Predictions of a model fitted to DFT for possibly hypothetical materials (not first-principles results).

Crystal, Space group, Case, Functional, Remark, Result
NbIr3(111) (Pm-3m) on CaZn2Sb2(0001) (P-3m1), -, -, ML-r2SCAN+rVV10 with HSE06 band edges, this method failed a lab check, E_c − E_F at the interface 0.20 eV
Sc3InN(100) (Pm-3m) on Ba2ZnSb2(010) (Ibam), -, -, ML-r2SCAN+rVV10 with HSE06 band edges, this method failed a lab check, E_c − E_F at the interface 0.08 eV
ZrAu2, I4/mmm, (211) surface, ML-DFT (PBEsol), -, E_surf 1.71 J/m²
Ir(111)/ilmenite-structured MgTiO3(0001), -, -, ML-r2SCAN+rVV10, this method failed a lab check, ideal work of separation (W_sep) 0.83 J/m²
Sc4K3Mg4, R3, -, ML-DFT (r2SCAN), -, predicted E_g 0.00 eV
Ti2Ir2Au, "P4/mbm, tetragonal", -, ML-DFT (r2SCAN), -, rigidity modulus 76 GPa
SmNi2In, "Pmma, orthorhombic", "one nickel and one indium atom with their lattice sites swapped, charge: 0", ML-DFT (r2SCAN), -, formation energy of a close antisite pair 1.52 eV
Zn3SeS2(103) slab, "I-4m2, tetragonal", from the bulk band edges, ML-DFT (r2SCAN), -, ionisation energy 6.15 eV
amorphous As–Se (60 at.% As and 40 at.% Se), -, -, an ML model of a learned potential, -, ρ 4.32 g/cm^3
a-Si0.7Nb0.3O2.15 deposited on GaN, -, -, ML-r2SCAN with hybrid band edges, a learned potential made the glass; this method failed a lab check, conduction-band edge of Si0.7Nb0.3O2.15 above that of GaN 1.89 eV
amorphous Ca58Zr20B13Cu9 oxide, -, -, ML-DFT (r2SCAN), a learned potential made the glass, static dielectric constant 14.4
"InAs1−xSbx (x = 0.1875)/Al0.875Ga0.125As0.3125Sb0.6875 heterojunction, strained to InP (001)", -, -, ML-HSE06 + spin-orbit coupling, this method failed a lab check, valence-band edge of InAs0.8125Sb0.1875 above that of Al0.875Ga0.125As0.3125Sb0.6875 0.17 eV
LaAl0.5Sc0.5O3/PbTiO3 on NaTa0.5Nb0.5O3(001), -, -, an ML model of a dielectric-dependent hybrid + spin-orbit coupling, this method failed a lab check, conduction-band edge of PbTiO3 above that of LaAl0.5Sc0.5O3 -2.87 eV
Y3ScPd4O14, "Fd-3m, cubic", -, "ML-r2SCAN, quasi-harmonic to first order", -, r2SCAN-calculated average linear thermal expansivity at room temperature 7.4 ppm/°C
Sc10Si3As3, "P-62m, hexagonal", -, ML-DFT (r2SCAN), -, bulk modulus 94 GPa
amorphous Ni0.56Si0.15B0.29, -, -, ML-DFT (r2SCAN), a learned potential made the glass, ρ 7.07 g/cm^3
HfZrSi, Ima2, -, ML-DFT (r2SCAN), -, bare plasma frequency ω_pl 3.33 eV
Ca2Np2Ga5O13(010) slab, "P-1, triclinic", -, an ML model of the study of adsorption in HSE06 (starting from r2SCAN's structures), -, energy of adsorption of OH from the Heyd–Scuseria–Ernzerhof (HSE06) functional -0.34 eV
AuSn on InAlAs2(110), -, -, ML-r2SCAN with HSE06 band edges, this method failed a lab check, E_c − E_F at the interface 0.68 eV
SmCrF6, "R-3, rhombohedral", -, ML-DFT (r2SCAN), -, E_f -3.68 eV/atom
FeCoIrGa, F-43m, (111) surface, ML-DFT (r2SCAN), -, E_surf 2.34 J/m²
BiRh2Te3, "P21, monoclinic", -, ML-r2SCAN+rVV10, -, rigidity modulus 56 GPa
"β-Al1.5In0.25Ga0.25O3/β-Al1.25In0.25Ga0.5O3 heterojunction, strained to β-Ga2O3 (−201)", -, -, an ML model of a dielectric-dependent hybrid + spin-orbit coupling, this method failed a lab check, conduction-band edge of β-Al1.25In0.25Ga0.5O3 above that of β-Al1.5In0.25Ga0.25O3 -0.23 eV
Co2TaZn, "Fm-3m, cubic", "one zinc and one tantalum atom with their lattice sites swapped, charge: 0", ML-DFT (r2SCAN), -, formation energy of a close antisite pair 1.57 eV
I4/mcm CuAl2(211) on I-42d ZnCN2(110), -, -, ML-r2SCAN+rVV10 with HSE06 band edges, this method failed a lab check, E_c − E_F at the interface 2.27 eV
amorphous Ca0.58La0.23Zr0.19, -, -, ML-DFT (r2SCAN), a learned potential made the glass, ρ 3.11 g/cm^3
NdOCl(001) (P4/nmm)/Sb2Te2Se(0001) (R-3m) interface, -, -, ML-r2SCAN+rVV10 with HSE06 band edges, 4f levels left out, valence-band edge of NdOCl above that of Sb2Te2Se -3.22 eV
HfSn2O4(100) slab, "P21/c, monoclinic", from the bulk band edges, ML-DFT (r2SCAN), -, ionisation energy 5.04 eV
CrSi on an AlN(0001) substrate, -, -, ML-r2SCAN with HSE06 band edges, this method failed a lab check, E_c − E_F at the interface 2.52 eV
monolayer ZrNCl on Nb(110), -, -, ML-r2SCAN+rVV10 with HSE06 band edges, this method failed a lab check, E_c − E_F at the interface -0.15 eV
MgWOsZn, F-43m, (110) surface, ML-DFT (r2SCAN), -, E_surf 2.00 J/m²
film of largely disordered MgV on a-ZrO2, -, -, ML-DFT (r2SCAN), a learned potential made the glass, work per unit area to separate the interface without relaxation 3.02 J/m²